Rough figures, taken from calculations and perturbed at random.

Estimated E$_{bind}$ (energy released on pairing) for La$_\text{Ca}^{0}$ + Y$_\text{Ca}^{-1}$ -> (La$_\text{Ca}$-Y$_\text{Ca}$)$^{-1}$ for La on Ca's site next to Y on Ca's site in CaF2 (Fm-3m) (remark: the host may rearrange around La_Ca–Y_Ca(-1); the host may rearrange around Y_Ca(-1)) (approximate DFT (r2SCAN)): 1.34 eV.
The approximate PBE0 prediction for the E$_{bind}$ (energy released on pairing) for N$_\text{O}^{-1}$ + W$_\text{Hf}^{-4}$ -> (N$_\text{O}$-W$_\text{Hf}$)$^{-5}$ of a complex of a tungsten-on-hafnium substitution and a nitrogen-on-oxygen substitution in HfZrO$_{4}$ (Pc, no. 7, alloy in an ordered configuration) (remark: some electrons of N_O–W_Hf(-5) may be the host's own; N_O–W_Hf(-5) may not be converged; some electrons of W_Hf(-4) may be the host's own; a level of N_O–W_Hf may be missing) is about -0.97 eV.
Approximate hybrid DFT (HSE06) puts the E$_{bind}$ (energy released on pairing) for Fermi level in the middle of the gap for a complex of a magnesium-site vacancy and a boron-on-magnesium substitution in MgO at 1.87 eV.
Question: For Mg on Zn's site next to interstitial H in InGaZnO4 (P2/m, an ordered alloy), what is the E$_{bind}$ (energy released on pairing) for Fermi level in the middle of the gap in approximate hybrid DFT (HSE06)? Answer: -0.01 eV.
In the case of a complex of a potassium interstitial defect and a tin-on-silicon substitution in α-quartz SiO$_{2}$, the E$_{bind}$ (energy released on pairing) for Sn$_\text{Si}^{0}$ + K$_\text{i}^{+1}$ -> (Sn$_\text{Si}$-K$_\text{i}$)$^{+1}$ from approximate hybrid DFT (HSE06) is about 0.06 eV.
Method: approximate DFT (r2SCAN); property: E$_{bind}$ (energy released on pairing) for Al$_\text{Zr}^{-1}$ + H$_\text{i}^{+1}$ -> (Al$_\text{Zr}$-H$_\text{i}$)$^{0}$; structure: a complex of a hydrogen interstitial defect and an aluminum-on-zirconium substitution in monoclinic ZrO$_{2}$; value: about 0.8 eV.
The approximate hybrid DFT (HSE06) number for the E$_{bind}$ (energy released on pairing) for Fermi level in the middle of the gap of a complex of an oxygen-site vacancy and an antimony-on-tin substitution in rutile SnO$_{2}$ is -0.9 eV.
